# Output of a DFT surrogate (not simulated directly)

When Tl2NpPuSe4 [No. 10] is calculated with ML-r2SCAN+rVV10, the largest spin moment within a sphere is 4.66 μB.
We ran ML-r²SCAN on ZrNi8Cu2 [No. 12] and found that its permittivity at 633 nm (ε1) is -9.6.
We ran ML-r²SCAN on CaAu4Sn6 [No. 121] and found that its mean interband ε2 from 800 to 2500 nm is 64.7.
We ran ML-r2SCAN with spin–orbit coupling on P10H20I8S4 [P-1] and found that its conduction spin splitting coefficient α is 0.0000 eV Å.
When Bi2Rh2O7 [No. 227] is calculated with ML-r²SCAN, the interband ε2 (3 eV) is 4.98.
We ran ML-r2SCAN with spin–orbit coupling on MnAcAsH2 [Cmcm] and found that its valence spin splitting is 0.00 meV.
We ran ML-r²SCAN on ordered Mg1.5Zn0.5Sn [No. 176] and found that its density is 4.50 g/cm³.
When GaSbSe4 [No. 10] is calculated with ML-r2SCAN+rVV10, the lowest plasma frequency is 0.94 eV.
When C32H26N2O12 [P-1] is calculated with ML-r2SCAN+rVV10, the hydrostatic bulk modulus is 12 GPa.
When La2Pd6B [P4/mmm] is calculated with ML-r²SCAN, the interband ε2 (0.5 eV) is 39.7.
We ran ML-r²SCAN on Ta12SnP3 [No. 123] and found that its reflectance (650 nm) is 57.1 %.
When RhIrGa2 [No. 123] is calculated with ML-r²SCAN, the cohesive energy with spin-orbit coupling is 4.84 eV/atom.